Within ML-r²SCAN, amorphous LaSiTaON (12.6 at.% La, 12.2 at.% Si, 11.2 at.% Ta, 49.3 at.% O and 14.7 at.% N) (remark: a learned potential made the glass) is found to have a ΔE$_{form}$ of -2.76 eV atom⁻¹.
amorphous As52Si41Te7 was studied in ML-r2SCAN+D3 (remark: a learned potential made the glass), where its ΔE$_{form}$ equals -0.13 eV atom⁻¹.
amorphous Ge33Si19S41Se7 was studied in ML-r2SCAN+D3 (remark: a learned potential made the glass), where its ΔE$_{form}$ equals -0.27 eV atom⁻¹.
Within ML-r²SCAN, amorphous Si50Mo45Sr5 oxide (remark: a learned potential made the glass) is found to have a ΔE$_{form}$ of -2.62 eV atom⁻¹.
amorphous Ge–Si–As–Sb–Se (13 at.% Ge, 12 at.% Si, 16 at.% As, 20 at.% Sb and 39 at.% Se) was studied in ML-r2SCAN+D3 (remark: a learned potential made the glass), where its ΔE$_{form}$ equals -0.12 eV atom⁻¹.
Within ML-r²SCAN, amorphous Al62S19Y19 oxide (remark: a learned potential made the glass) is found to have a ΔE$_{form}$ of -3.13 eV atom⁻¹.
amorphous Si–Te–Se (15 at.% Si, 72 at.% Te and 13 at.% Se) was studied in ML-r2SCAN+D3 (remark: a learned potential made the glass), where its ΔE$_{form}$ equals 0.01 eV atom⁻¹.
Within ML-r2SCAN+D3, amorphous Ga50Ge9Se41 (remark: a learned potential made the glass) is found to have a ΔE$_{form}$ of -0.47 eV atom⁻¹.
amorphous Sb75Y25 oxynitride with 40% N was studied in ML-r²SCAN (remark: a learned potential made the glass), where its ΔE$_{form}$ equals -1.47 eV atom⁻¹.
amorphous As55Mg45 oxynitride with 22% N was studied in ML-r²SCAN (remark: a learned potential made the glass), where its ΔE$_{form}$ equals -1.97 eV atom⁻¹.
Within ML-r2SCAN+D3, amorphous Ga–Sb–Se–S (6 at.% Ga, 25 at.% Sb, 15 at.% Se and 54 at.% S) (remark: a learned potential made the glass) is found to have a ΔE$_{form}$ of -0.17 eV atom⁻¹.
amorphous Ga–Si–Se (9 at.% Ga, 15 at.% Si and 76 at.% Se) was studied in ML-r2SCAN+D3 (remark: a learned potential made the glass), where its ΔE$_{form}$ equals -0.27 eV atom⁻¹.
Within ML-r²SCAN, amorphous TiSiON (20.3 at.% Ti, 14.1 at.% Si, 59 at.% O and 6.6 at.% N) (remark: a learned potential made the glass) is found to have a ΔE$_{form}$ of -2.73 eV atom⁻¹.
amorphous Si80Al20 oxide was studied in ML-r²SCAN (remark: a learned potential made the glass), where its ΔE$_{form}$ equals -2.93 eV atom⁻¹.
Within ML-r2SCAN+D3, amorphous Ge–Sb–Se (37 at.% Ge, 21 at.% Sb and 42 at.% Se) (remark: a learned potential made the glass) is found to have a ΔE$_{form}$ of -0.06 eV atom⁻¹.
Within ML-r²SCAN, amorphous AlSiON (29.4 at.% Al, 10.9 at.% Si, 47.8 at.% O and 12 at.% N) (remark: a learned potential made the glass) is found to have a ΔE$_{form}$ of -2.64 eV atom⁻¹.
Within ML-r²SCAN, amorphous SiAlTaON (14.9 at.% Si, 14.6 at.% Al, 6 at.% Ta, 60 at.% O and 4.5 at.% N) (remark: a learned potential made the glass) is found to have a ΔE$_{form}$ of -2.83 eV atom⁻¹.
Within ML-r²SCAN, amorphous SiSrON (31.8 at.% Si, 6.5 at.% Sr, 45.1 at.% O and 16.7 at.% N) (remark: a learned potential made the glass) is found to have a ΔE$_{form}$ of -2.42 eV atom⁻¹.
amorphous aluminum silicon yttrium oxide (Si/(Al+Si+Y) = 0.33, Y/(Al+Si+Y) = 0.07) was studied in ML-r²SCAN (remark: a learned potential made the glass), where its ΔE$_{form}$ equals -3.10 eV atom⁻¹.
amorphous tantalum aluminum oxide (Al/(Ta+Al) = 0.39) was studied in ML-r²SCAN (remark: a learned potential made the glass), where its ΔE$_{form}$ equals -2.99 eV atom⁻¹.
amorphous SiScON (22.5 at.% Si, 13.8 at.% Sc, 59.9 at.% O and 3.8 at.% N) was studied in ML-r²SCAN (remark: a learned potential made the glass), where its ΔE$_{form}$ equals -3.05 eV atom⁻¹.
Within ML-r²SCAN, amorphous Te71Sr23Al6 oxynitride with 19% N (remark: a learned potential made the glass) is found to have a ΔE$_{form}$ of -1.64 eV atom⁻¹.
amorphous Ge–Si–As–Te–Se (3 at.% Ge, 28 at.% Si, 21 at.% As, 19 at.% Te and 29 at.% Se) was studied in ML-r2SCAN+D3 (remark: a learned potential made the glass), where its ΔE$_{form}$ equals -0.10 eV atom⁻¹.
Within ML-r²SCAN, amorphous magnesium aluminum silicon oxide (Al/(Mg+Al+Si) = 0.34, Si/(Mg+Al+Si) = 0.09) (remark: a learned potential made the glass) is found to have a ΔE$_{form}$ of -2.95 eV atom⁻¹.